Estimates, from a fitted model

ML-estimated bulk modulus B [GPa]:
LaSBr: 48.1
Sm0.03Y0.97H1.92: 81
Cc Cd4Se6Sn: 34.5
TaSe4I2Br4O5: 17.3
FeMoO3: 157
Rb1.99Cs0.01SnBr6: 12.2
HgPdTi: 130
Fd-3m Zn0.74Fe0.18Cd0.08Al1.19Ga0.8O4: 206